Machine-learning estimates, not calculations

Task: estimate the estimated r2SCAN+rVV10 result for cementite-type Cr3C(010) on top of hexagonal BN(0001) (remark: this method failed a lab check: work of separation).
Answer: work of separation 1.8 J/m²

Task: estimate the estimated r2SCAN+rVV10 result for Pnma PtGe(101) on I4/mmm Sr4As2O(101) (remark: this method failed a lab check: work of separation).
Answer: work of separation 1.5 J/m²

Q: What does estimated r2SCAN+rVV10 give for tetragonal Ba2HfS4(001) on top of tetragonal BaWO4(001)?
A: The work of separation is 0.5 J/m².

Task: estimate the estimated r2SCAN+rVV10 result for hexagonal Hf2S(0001) on top of tetragonal InBi(001).
Answer: work of separation 2.3 J/m²

Task: estimate the estimated r2SCAN+rVV10 result for cubic ZnS(110) on top of tetragonal CdZnTe2(112) [zincblende (110)].
Answer: work of separation 0.3 J/m²

Q: What does estimated r2SCAN+rVV10 give for Fm-3m Ir(100) on F-43m CdS(100) (remark: this method failed a lab check: work of separation)?
A: The work of separation is 2.8 J/m².

Task: estimate the estimated r2SCAN+rVV10 result for B1 MgO(100) on top of cubic SrO(100).
Answer: work of separation 0.5 J/m²

Task: estimate the estimated r2SCAN+rVV10 result for orthorhombic Pd7Se4(110) on top of body-centered cubic Mo(110).
Answer: work of separation 3.7 J/m²